Estimates, from a fitted model

# ML-estimated band-gap energy [electron volts]; ML-estimated room-temperature thermal conductivity [W/(m K)]; ML-estimated formation enthalpy [eV/atom]; ML-estimated melting point T_m [K]; ML-estimated Young's modulus [GPa]
K2SrGd2Sn2Se9 1.88 0.77 -1.40 1200 34
Bi4AlSe7 0.62 0.57 -0.45 1000 48
Na6Cu2Sn3I18Cl4 1.51 0.440 -0.88 510 13
Pt2Ba5O9 1.90 1.71 -2.26 1800 100
CdLuCl5 5.62 1.09 -2.03 870 25
Cu3NaGeS4 2.18 1.12 -0.57 1100 63
Y0.5Ga0.5N (P63mc) 3.19 9.3 -1.22 2000 170
Tm2BaO4 5.14 2.33 -3.70 2400 170
YCu0.94Ag0.06Te2 0.90 1.26 -1.03 1400 60
In2Na2GeO6 3.69 4.31 -1.95 1500 90
ScCd2SbO6 (P21/c) 3.15 4.19 -2.16 2000 200
MoSrBa2O6 2.84 1.55 -2.85 2200 110
Sr2TaTlO6 2.97 1.98 -2.73 2100 160
FeF0.2I1.8 4.01 1.13 -0.54 830 26
Fe1.48Ga0.52O3 2.22 8.3 -1.82 1700 220
Ge0.5Sn0.5O2 3.98 36.9 -1.96 1700 290
Bi2Al2GeO8 3.66 1.61 -2.24 1400 120
Sr3FeS4Cl 1.56 1.32 -1.97 1500 60
Al3K3Si7Se20 3.01 0.85 -0.88 980 33
Ge0.95Si0.05Se 1.23 1.40 -0.28 840 44
GaN0.7As0.3 (P63mc) 1.39 13.9 -0.47 1700 190
Gd2Na2GeSb2Se11 1.35 0.55 -0.96 990 41
Gd(AuO)3 2.07 1.61 -1.34 1400 65
Na2SnN2 1.80 8.3 -0.24 1200 140
Pd3CaSr2O6 1.28 3.42 -1.94 1700 120
Cd0.5In2Mg0.5O4 3.17 8.1 -1.99 2000 160
HoSr2SbO6 4.09 2.83 -3.04 2500 190
GeBi1.9Fe0.1Te4 0.22 0.75 -0.20 820 49
Cs6SI4 3.83 0.489 -1.63 900 17
CaSe0.3S0.7 4.16 8.4 -2.44 2500 100
SrCu2SnSe4 1.59 0.86 -0.82 1100 52
Zn6O5Cl2 3.65 5.0 -1.71 1400 76